Surrogate-model predictions for possibly hypothetical materials (not simulated directly):

Within ML-r2SCAN+rVV10, orthorhombic LaTmAlGaS₆ (Cmc2₁) (remark: without LO-TO splitting) is found to have a highest optical phonon frequency at Γ of 476 cm-1.
Within ML-HSE06+SOC, In0.25Al0.125Ga0.625As/ZnTe on InP(001) (remark: this method failed a lab check) is found to have a barrier height for electrons going from the first layer to the second layer of 1.2 eV.
amorphous Lu36Cu35B23Si6 oxide was studied in ML-r2SCAN with HSE06's shift (remark: a learned potential made the glass; this method failed a lab check), where its estimated optical band gap (Tauc) equals 4.1 eV.
Within ML-r2SCAN with HSE06's shift, glassy 30.8Al₂O₃·49.6SiO₂·19.5B₂O₃ (remark: a learned potential made the glass; this method failed a lab check) is found to have an estimated optical band gap (Tauc) of 6.7 eV.
Within ML-r2SCAN with HSE06's shift, glassy Zr₀.₆₁Al₀.₃₂B₀.₀₇O₁.₄₀₄N₀.₂₆₇ (remark: a learned potential made the glass; this method failed a lab check) is found to have an estimated optical band gap (Tauc) of 4.0 eV.
Within ML-hybrid DFT (HSE06), monoclinic Ag₂Mn₃Ge₃O₁₂ (C2/c) is found to have an estimated band-gap energy of 1.6 eV.
a tetragonal Ca₄Sb₂Te(1 1 0) slab (I-42d) was studied in ML-r2SCAN+rVV10, where its ionisation energy equals 4.0 eV.
Interstitial N in trigonal Hf₂N₂S (P-3m1) was studied in ML-hybrid DFT (HSE06) (remark: further charges may be stable), where its (0/−) charge transition level above the VBM equals 0.5 eV.
Within ML-DFT (r2SCAN), MoPb on an a-ZrO₂ substrate (remark: a learned potential made the glass) is found to have an unrelaxed W_sep of 0.3 J/m2.
Within ML-DFT (r2SCAN), Mo₃Pt on an a-SiO₂ substrate (remark: a learned potential made the glass; this method failed a lab check) is found to have an eWF of 4.3 eV.
Within ML-HSE06+SOC, the junction between In₀.₅Al₀.₅As₀.₆₂₅Sb₀.₃₇₅ and gallium antimonide on a (001) GaSb substrate (remark: this method failed a lab check) is found to have a barrier height for electrons going from the first layer to the second layer of 0.2 eV.
glassy Nb₁₂Sb₂₄Te₆₄ was studied in ML-DFT (r2SCAN) (remark: a learned potential made the glass), where its DC dielectric constant equals 37.